# Values estimated by a neural network for possibly hypothetical materials

[ML-r²SCAN] monoclinic C₄H₈Cl₃NO in #9: average linear thermal expansivity at T = 300 K = 27.3 ppm/°C
[ML-r2SCAN+rVV10] cubic Zr₂SbHg(110) surface in #225: workfunction = 4.11 eV